At the ML-r2SCAN level, Ca6Cu3HAu3I2 in Pm shows a Poisson ratio of 0.312. According to ML-r2SCAN, ZnFeIr4Ga2 in P4/mmm, #123 has a Poisson ratio of 0.307. According to ML-r2SCAN, Ac2O3 (actinium sesquioxide) in Pna2_1, #33 has a Poisson ratio of 0.324. At the ML-r2SCAN level, ZrNiRhPt in Pmmm, #47 shows a Poisson ratio of 0.287. According to ML-r2SCAN, Ni4Cu3Pt in I4/mmm, #139 has a Poisson ratio of 0.332. At the ML-r2SCAN level, Sr4AuSn3 in Pmm2 shows a Poisson ratio of 0.263. At the ML-r2SCAN level, LiBa3Mg in Pmc21 shows a Poisson ratio of 0.276. According to ML-r2SCAN+rVV10, C9H10Au2 in P2_1, #4 has a Poisson ratio of 0.314.